Surrogate-model predictions (not simulated directly):

Calculations on Mo3Ge/BAs(110) with ML-DFT-r2SCAN yield an interface energy E_int of 1.65 J m-2.
Calculations on LaYBi6O12 (I-4m2) with ML-DFT-r2SCAN yield a hole eff. mass of 1.84 m_e.
With ML-r²SCAN+rVV10, we obtain for CsSrNbSe4 (P21/m) a bulk modulus K of 19.0 GPa.
With ML-DD-RSH-CAM, we obtain for indium-site tin in SrIn2Se4 (Fddd) (remark: further charges may be stable) a charge-state transition level (0/+1) referenced to the VBM of 2.34 eV.
With ML-DFT-r2SCAN, we obtain for La5Pd2In19 (P4/mmm) a ΔH_f of -0.57 eV atom⁻¹.
With ML-r²SCAN+rVV10, we obtain for amorphous 69.8TiO2–16.9HfO2–5.8Al2O3–7.4ZrO2 (mol%) (remark: a learned potential made the glass) an energy of formation of -3.39 eV atom⁻¹.
Calculations on nickel-site zinc in Cu10Ni9Pb6O40 (Cm) with an ML model of the study of a defect (r²SCAN, against HSE06's band edges) (remark: further charges may be stable) yield a formation energy of the defect with the Fermi level at mid-gap, under growth conditions that favour it of 1.39 eV.
With ML-DFT-r2SCAN, we obtain for the (101) surface of SrScAg5Sb2P2 (Cm) an E_vac − E_F of 4.27 eV.